Formula & Method & Interface energy [J/m²] \\
\hline
ZnO(0001) covered by MgB$_2$ & ML-r2SCAN meta-GGA & -3.87 \\
InP(110) covered by TiSb & ML-r2SCAN meta-GGA & 0.36 \\
GaSb(001) covered by Mo$_5$Si$_3$ & ML-r2SCAN meta-GGA & 1.52 \\
ZnO(000$\bar{1}$) covered by NiAs & ML-r2SCAN meta-GGA & 1.28 \\